Calculated results with some random noise added

wurtzite GaN, Fe on the Ga site next to a S_N substitution by approximate HSE06 → transition level below conduction band (+1/0) 0.88 eV
wurtzite AlN, Ca occupying one Al site as a nearest neighbour of the N vacancy by approximate HSE06 → transition level below conduction band (+1/0) 3.75 eV
zinc-blende AlAs in F-43m, C on the As site next to interstitial H by approximate HSE06 → depth of the 0/-2 level below the CBM 0.61 eV
bixbyite Y2O3, Ge on Y's site next to a vacancy of Y by approximate HSE06 (remark: Ge_Y–v_Y(+2) can rearrange into a lower defect; the host may rearrange around Ge_Y–v_Y(+2); a lower state of Ge_Y–v_Y(+2) may be missing; the host may rearrange around Ge_Y–v_Y(+1)) → +2/+1 transition level relative to the CBM (downward) 4.78 eV
HfZrO4 in Pc, V_Hf-V_O pair, an ordered alloy by approximate HSE06 (remark: v_Hf–v_O(-4) may not be converged; v_Hf–v_O(-6) may not be converged) → transition level below conduction band (-4/-6) -0.14 eV
α-quartz SiO2, B_Si-Cu_i complex by approximate HSE06 (remark: the host may rearrange around B_Si–Cu_i(-2)) → CBM-referenced depth of ε(0/-2) 1.55 eV